Estimates, from a fitted model

For each compound: ML-estimated shear modulus [gigapascals]; ML-estimated total thermal conductivity [W/(cm K)]; ML-estimated compression modulus [gigapascals]; ML-estimated modulus of elasticity [GPa]; ML-estimated Debye temperature [kelvin]
Ba(MnSi)₂ 46.9 0.0370 60 109 359
ZnHfNi2Sb2 (F-43m) 53 0.0304 110 136 300
Ta0.7268Nb0.0383Si2 (P6/mmm) 145 0.193 180 345 561
HfTiFe 46.2 0.127 140 124 299
NaSrF₃ 30.0 0.0286 55 73 391
MoPd₆ (R-3m, No. 166) 67 0.207 210 194 309
Au₅SiGa₂ 22.4 0.222 120 67 156
Ag0.99Au0.01 30.4 4.18 100 84 224